In3Re in contact with a-ZrO2 by ML-DFT-r2SCAN (remark: a learned potential made the glass) => unrelaxed work of adhesion 0.51 J/m^2
La8P3NTe4(10-17) (space group #166) by ML-RPBE => ΔE_H (RPBE) -0.49 eV
LaYGa2O6 (space group Pmc21) by ML-r²SCAN+U and HSE06 => electronic contribution to the dielectric constant 4.14
amorphous Nb80Te20 oxide by ML-r²SCAN+rVV10 (remark: a learned potential made the glass) => mass per unit volume 4.47 g/cm3
CaMgBe4N4 (space group #164) by ML-r²SCANh => electronic contribution to the dielectric constant 4.60
hexagonal SrAgP(10-10) covered by hexagonal WN(0001) by ML-r²SCAN+rVV10 with HSE06 band edges (remark: this method failed a lab check) => n-type Schottky barrier 1.04 eV
YAg3Cl6 (space group R-3) by ML-r²SCAN+rVV10 => m_h 3.7 m_0
InGaSiTe (space group #51) by ML-r²SCAN+rVV10 => shear modulus 26.8 GPa
Rh2Zn (space group #164) by ML-r²SCAN+rVV10 => heat of formation -0.20 eV/atom
Ge/InGaAs (In fraction 0.625) (substrate: InP(110)) by ML-HSE06 + SOC (remark: this method failed a lab check) => conduction band offset of In0.625Ga0.375As with respect to Ge 0.00 eV
Ta4BeB7(10-13) (space group #194) by ML-DFT-r2SCAN => γ_surf 2.45 J/m^2
amorphous 89.8TiO2·8.2HfO2·2Ta2O5 by ML-DFT-r2SCAN (remark: a learned potential made the glass) => static k value 30.3
S3Se3(20-1) (space group #8) by ML-r²SCAN+rVV10 => γ_surf 0.16 J/m^2
C12H12ClBr3O5 (space group #1) by ML-r²SCAN+rVV10 => heat of formation -0.30 eV/atom
Sc2NiSi2 (space group #12) by ML-DFT-r2SCAN => heat of formation -0.89 eV/atom
Gd6Cr14Mo2O51 (space group #14) by ML-DFT-HSE06 => electronic contribution to the dielectric constant 3.78